Calculated results with some random noise added

Within approximate HSE06, P in place of one Si atom next to the Si vacancy in α-quartz SiO2 (remark: P_Si–v_Si(+1) may not be converged) is found to have a fixed-charge binding energy (q = +1) of 0.89 eV.

The C_O-Ga_Hf complex in HfZrO4 (Pc) (an ordered alloy) was studied in approximate HSE06, where its binding energy (positive if they attract) (C_O(+2) + Ga_Hf(-1) → C_O–Ga_Hf(+1)) equals 2.71 eV.

A nearest-neighbor pair of Mg at a Ga site and Cd replacing a Ga atom in zinc-blende GaP was studied in approximate HSE06, where its binding energy at E_F = the conduction band's bottom equals -0.38 eV.

The O_N-O_i pair in beta-Si3N4 (P63/m) was studied in approximate HSE06, where its binding energy for O_N(+1) + O_i(-1) → O_N–O_i(0) equals 2.68 eV.

Al at a site normally held by Ga immediately neighbouring an extra Ga atom between lattice sites in hexagonal GaN was studied in approximate HSE06 (remark: Al_Ga–Ga_i(+3) has rearranged away from the named sites), where its energy gain upon Al_Ga(0) + Ga_i(+3) → Al_Ga–Ga_i(+3) equals 0.85 eV.

La on Zr's site next to a vacancy of O in monoclinic ZrO2 was studied in approximate HSE06, where its binding energy for La_Zr(0) + v_O(+2) → La_Zr–v_O(+2) equals 0.53 eV.

A single H interstitial immediately neighbouring As substituting for Ge in rutile GeO2 (P42/mnm) was studied in approximate HSE06, where its stabilization energy of the pair in As_Ge(-1) + H_i(+1) → As_Ge–H_i(0) equals 1 eV.

Within approximate HSE06, a nearest-neighbor pair of a missing Mg atom and Li in place of one Mg atom in B1 MgO is found to have a binding energy of the neutral pair of 1.82 eV.